formula  symmetry  system  functional  result
rhombohedral Cr2NiSiO6  R3  absolute temperature 300 K  ML-r2SCAN+U  isotopically pure lattice thermal conductivity 26.2 W/(m K)
orthorhombic ordered Hg0.5Zn0.5Te  Cmme  -  ML-r2SCAN+rVV10  mean lattice thermal conductivity with one isotope of each element at 300 K by the Boltzmann equation in r2SCAN 0.82 W/(m K)
monoclinic GaLi5S4  P21/m  absolute temperature 300 K  ML-r2SCAN  isotopically pure lattice thermal conductivity 1.55 W/(m K)
tetragonal HgRb6P10  I-42m  temperature: 300  ML-r2SCAN+rVV10  mean lattice thermal conductivity with one isotope of each element at 300 K by the Boltzmann equation in r2SCAN 0.304 W/(m K)
orthorhombic FeGeO3F  Amm2  absolute temperature 300 K  ML-r2SCAN+U  isotopically pure lattice thermal conductivity 13.3 W/(m K)
triclinic Pd2ZnTb4SrO10  P-1  absolute temperature 300 K  ML-r2SCAN  isotopically pure lattice thermal conductivity 2.65 W/(m K)
tetragonal Bi2TeSe2  P4/nmm  -  ML-r2SCAN+rVV10  mean lattice thermal conductivity with one isotope of each element at 300 K by the Boltzmann equation in r2SCAN 1.39 W/(m K)
rhombohedral PbAg4P10  R3m  absolute temperature 300 K  ML-r2SCAN  isotopically pure lattice thermal conductivity 1.63 W/(m K)